Surrogate-model predictions

ML-predicted HSE06 run on β-Ga2O3 (space group C2/m), P on Ga's site next to interstitial Li finished: binding energy for E_F pinned at the conduction band's bottom = 0.38 eV
surrogate HSE06 run on monoclinic HfO2, V_O-Cu_i complex (remark: shallow levels aren't counted) finished: -1/-2 ionization level above the VBM = 5.39 eV
surrogate HSE06 run on alpha-quartz SiO2, nearest-neighbour pair of the Zr-on-Si substitution and the Y-on-Si substitution (remark: shallow levels aren't counted) finished: E(0/-1) − E_VBM = 2.43 eV
ML-HSE06 run on wurtzite AlN, single Cl interstitial paired with Ta at a site normally held by Al at nearest-neighbour distance (remark: shallow levels aren't counted) finished: ε(0/-1) above the valence band maximum = 4.77 eV
ML-HSE06 run on c-Si, As on Si's site next to interstitial Cr finished: binding energy, neutral complex from neutral partners = 0.16 eV
surrogate r2SCAN run on SiC, vacancy-mediated S_C (V_C partner) in charge state -2, 4H finished: hopping barrier for long-range diffusion = 4.04 eV
surrogate r2SCAN run on ZrO2, Zn_i in the +2 charge state, tetragonal finished: migration barrier = 1.74 eV
ML-HSE06 run on alpha-GaN, substitutional lanthanum on the gallium sublattice next to substitutional yttrium on the gallium sublattice (remark: shallow levels aren't counted) finished: E(+1/0) − E_VBM = 0.23 eV
ML-HSE06 run on corundum (Al2O3), nearest-neighbor pair of sodium on the aluminum site and a C_Al substitution finished: binding energy for C_Al(+2) + Na_Al(+1) → C_Al–Na_Al(+3) = 0.98 eV
ML-predicted HSE06 run on Hf0.5Zr0.5O2 in hafnia's polar orthorhombic form, with Hf and Zr in alternate (001) planes, vacancy on the oxygen site paired with a sodium atom at an interstitial site finished: binding energy in the neutral charge state = 1.17 eV
estimated HSE06 run on C (space group Fd-3m), Si on C's site next to interstitial F finished: binding energy (Fermi level at the valence band's top) = 0.55 eV
ML-predicted HSE06 run on crystalline InGaZnO4, with Ga and Zn ordered in rows, Cd occupying one In site paired with an extra Na atom between lattice sites at nearest-neighbour distance finished: binding energy of the 0 complex = 0.56 eV
ML-estimated HSE06 run on hexagonal La2O3, Cl on O's site next to Ti on La's site finished: Fermi-level-dependent binding energy at mid-gap = 0.63 eV
ML-HSE06 run on C-type Y2O3, N at an O site next to a Fe atom at an interstitial site (remark: shallow levels aren't counted) finished: ε(+5/+3) above the valence band maximum = 0.84 eV
ML-estimated HSE06 run on rhombohedral LaAlO3 (space group R-3c), C at a La site next to a Ni_i interstitial (remark: shallow levels aren't counted) finished: ε(+5/+3) measured down from the conduction band edge = 4.5 eV
estimated HSE06 run on In0.5Ga0.5As, with In and Ga in alternate (001) planes (the real alloy is mostly random), complex of Ta in place of one Ga atom and W replacing a Ga atom finished: energy lowering upon pairing, Ta_Ga(+2) + W_Ga(+1) → Ta_Ga–W_Ga(+3) = -0.42 eV
surrogate HSE06 run on cubic GaAs, Ta_Ga substitutional defect paired with O at a site normally held by As at nearest-neighbour distance finished: neutral binding energy = 1.19 eV
ML-estimated HSE06 run on zinc-blende GaP (space group F-43m), Ni_Ga-F_i complex finished: complex binding energy, Ni_Ga(-1) + F_i(-1) → Ni_Ga–F_i(-2) = -0.2 eV